Surrogate-model predictions

With ML-r2SCAN+rVV10, we obtain for a vanadium (110)/scandium diboride (10−11) stack (remark: this method has passed no lab check, and failed one on pairs that react) an interface separation energy of 4.02 J m⁻².
Calculations on Fm-3m Rh(111) on R-3m RbSmSe2(0001) with ML-r2SCAN+rVV10 (remark: this method failed a lab check: work of separation) yield a work of separation per unit area of 0.53 J m⁻².
Calculations on a pentatitanium trisilicide (10-10)/manganese antimonide (10-10) junction with ML-r2SCAN+rVV10 yield a work of separation per unit area of 2.71 J m⁻².
With ML-r2SCAN+rVV10, we obtain for a hafnium diboride (10-11)/VNi3 (112) junction a work of separation per unit area of 4.79 J m⁻².
With ML-r2SCAN+rVV10, we obtain for a scandium trialuminide (111)/bismuth (0001) junction a work of separation per unit area of 0.81 J m⁻².
With ML-r2SCAN+rVV10, we obtain for a lead (001)/TaN-ended ε-TaN-type tantalum nitride (0001) stack (remark: this method has passed no lab check, and failed one on pairs that react) an interface separation energy of 1.05 J m⁻².
With ML-r2SCAN+rVV10, we obtain for an Y3Ge4 (001)/molybdenum phosphide (10-11) junction a work of separation per unit area of 2.5 J m⁻².
With ML-r2SCAN+rVV10, we obtain for Im-3m Ta(111) on Pm-3m VIr3(111) a work of separation per unit area of 5.01 J m⁻².
With ML-r2SCAN+rVV10, we obtain for an iron (110)/beryllium (0001) junction a work of separation per unit area of 4.83 J m⁻².
With ML-r2SCAN+rVV10, we obtain for C2/m Pt3Si(10-1) on Fd-3m Mg2GeO4(110) (remark: this method failed a lab check: work of separation) a work of separation per unit area of 2.03 J m⁻².
With ML-r2SCAN+rVV10, we obtain for a Zr5Al3C (10-11)/ruthenium aluminide (110) junction a work of separation per unit area of 3.76 J m⁻².
With ML-r2SCAN+rVV10, we obtain for a hexagonal cobalt (10-10)/tungsten mononitride (10-10) junction a work of separation per unit area of 2.67 J m⁻².